Estimates, from a fitted model

# ML-estimated bulk modulus B [GPa]; ML-estimated enthalpy of formation [eV/at.]; ML-estimated melting point [K]; ML-estimated Debye temperature [K]; ML-estimated thermal conductivity λ [W/(m K)]
AlSiMo2: 200 -0.35 2000 450 20.0
Y0.24Nb5.76Fe7: 210 -0.12 1700 410 6.8
P-3m1 Sc5.64La0.36Sn2O: 90 -1.27 2000 340 4.46
B0.3O0.7N0.67: 13 -0.59 350 270 4.14
LaRu4Ge12: 130 -0.35 1500 360 2.81
Ba(SeO3)2: 30 -1.54 800 220 1.34
Ir4C5: 270 0.20 1700 340 27.0
MnNiB2F12: 19 -2.66 560 310 2.05
KAlSe2O6: 39 -1.82 1000 350 2.14
Er2Ge4N6C: 120 -0.67 1600 440 4.78
Ba6Ta2W2O15: 120 -3.03 2100 340 1.74
Ca1.94Sr0.06Mn3O8: 140 -2.44 1900 560 4.41
Mg3V2P2O11: 110 -2.85 1700 570 4.72
K4Sr5Al2Si4O18: 76 -3.17 1700 450 1.43
Fd-3m GdPd2: 120 -0.85 1700 230 16.2
MnNdAsO0.98F0.02: 74 -2.06 1800 290 4.75